Estimates from a network trained on simulations for known or invented materials.

We ran ML-r2SCAN+rVV10 on the (01-15) surface of Nb3VS8 in No. 166 and found that its work function is 5.51 eV.
When the (105) surface of HoPt2Si2 in No. 139 is calculated with ML-DFT (r2SCAN), the surface energy per unit area is 1.40 J m⁻².
We ran ML-DFT (r2SCAN) on Ti3Ga deposited on InGaAs2(110) and found that its interfacial energy is 0.16 J m⁻².
When the (2-10) surface of Zn8Sn4Si4P15N in P1 is calculated with ML-DFT (r2SCAN), the surface energy per unit area is 0.88 J m⁻².
We ran ML-DFT (r2SCAN) on Ca2CuAs2 in No. 12 and found that its predicted band gap Eg is 0.00 eV.
When LiSnBi3 in No. 166 is calculated with ML-r2SCAN+rVV10, the predicted band gap Eg is 0.00 eV.
When silicon at the aluminum position (Si_Al) in ZnInAlO4 in No. 63 is calculated with ML-r2SCAN with HSE06 band edges (remark: further charges may be stable), the (+1/0) donor level above the valence band is 3.29 eV.
We ran ML-r2SCAN+rVV10 on a film of Ga2AsP(100) (P-4m2) [zincblende (110)] on Si3Ge(110) (P-4m2) [diamond structure (100)] (remark: this method failed a lab check) and found that its interface separation energy is 2.28 J m⁻².